Surrogate-model predictions

Within surrogate r2SCAN+rVV10, Pm-3m PrB6(111) on Pm-3m CsCl(110) (remark: this method failed a lab check: work of separation) is found to have a work of separation of 0.36 J/m^2.
Sr$_2$GeSe$_4$(100) on top of ScNiSb(110) was studied in surrogate r2SCAN+rVV10, where its work of separation equals 1.36 J/m^2.
bcc W(111) on top of HfN(100) was studied in surrogate r2SCAN+rVV10, where its work of separation equals 3.24 J/m^2.
Within surrogate r2SCAN+rVV10, Sr(001) on ZrO2(210) (polar orthorhombic hafnia structure) (remark: this method failed a lab check: a work of adhesion's change between two substrates) is found to have a work of separation of 1.33 J/m^2.
Within surrogate r2SCAN+rVV10, CuAu(101) on top of CaS(100) (remark: this method failed a lab check: work of separation) is found to have a work of separation of 0.89 J/m^2.
ThN(100) on top of InTaO$_4$(110) was studied in surrogate r2SCAN+rVV10 (remark: this method failed a lab check: work of separation), where its work of separation equals 2.8 J/m^2.
Within surrogate r2SCAN+rVV10, TiAl$_3$(101) on top of NbAs$_2$(20$\bar{1}$) is found to have a work of separation of 2.81 J/m^2.
Within surrogate r2SCAN+rVV10, tetragonal ZrO$_2$(100) on top of CsS(101) is found to have a work of separation of 0.92 J/m^2.
Within surrogate r2SCAN+rVV10, MgO$_2$H$_2$(0001) on top of InSe(0001) [P6$_3$/mmc] is found to have a work of separation of 0.21 J/m^2.
Within surrogate r2SCAN+rVV10, FeNi(001) on top of BaWO$_4$(001) (remark: this method failed a lab check: work of separation) is found to have a work of separation of 1.12 J/m^2.
VIr$_3$(100) on top of Y$_2$MoO$_6$(100) was studied in surrogate r2SCAN+rVV10 (remark: this method failed a lab check: work of separation), where its work of separation equals 2.77 J/m^2.
TiRu(100) on top of SrTl(100) was studied in surrogate r2SCAN+rVV10, where its work of separation equals 2.52 J/m^2.